The following values are all machine-learning estimates of the named functional's results, rather than calculations or measurements. Some random noise has been added.

Evaluating the binding energy of the complex (neutral pair from neutral constituents, isolated defects minus complex) for the N_i-Ag_Y complex in C-type yttrium sesquioxide with estimated HSE06 hybrid DFT gives 1.9 eV.
Estimated r²SCAN+rVV10 interfacial work of separation for an interface holding 9.7e14 atoms/cm² of C between CuPd(110) and PdCoO₂(01-12) (remark: this method has passed no lab check, and failed one on pairs that react): about 1.40 J m⁻².
The entry for a defect pair of the vanadium interstitial and the Ta interstitial in Si-I records the estimated HSE06 hybrid DFT pairing energy for neutral pair from neutral constituents (positive means attraction) as about 1.1 eV.
Our estimated HSE06 hybrid DFT estimate of the interstitial binding energy (relative to the existing neutral cluster and a distant neutral interstitial, positive if bound) for the InV complex in Si with an extra Cl atom between lattice sites attached is 3.23 eV.
Note on a pair made of a substitutional Ru impurity at the Al site and a substitutional Te impurity at the N site in 2H-aluminium nitride: binding energy (positive if they attract) (between neutral defects) with estimated HSE06 hybrid DFT is 2.29 eV.
Estimated r2SCAN meta-GGA segregation energy (final minus initial energy as the dopant leaves the semiconductor interior for the best interface site) for one Co atom in an interstitial position at the interface of PdAs₂ on Si(001) (remark: an idealized interface): -2.0 eV.
System: the P-on-Ge substitution at the Os (hcp)/Ge(111) interface (remark: an idealized interface); functional: estimated r2SCAN meta-GGA; interface segregation energy: -1.2 eV.
The estimated r2SCAN meta-GGA result for the interfacial work of separation of the NiAl(110)/B-terminated YB₂(0001) stack with O at a coverage of 0.81 ML between the layers (remark: not checked against measurements) is 0.5 J m⁻².
